Estimates for ideal, clean interfaces

Calculations on Pm-3m HoHg(110) on P63/mmc Cd(0001) with estimated r2SCAN+rVV10 yield a work of separation of 1.6 J/m2.
Calculations on HfB12(110) on a Mo3Te4(10-11) substrate with estimated r2SCAN+rVV10 yield a work of separation of 1.48 J/m2.
With estimated r2SCAN+rVV10, we obtain for BiSe2(10-1) on a GaSb(100) substrate a work of separation of 0.98 J/m2.
Calculations on ZrGeTe4(010) on a Sr2PdO3(001) substrate with estimated r2SCAN+rVV10 yield a work of separation of 0.35 J/m2.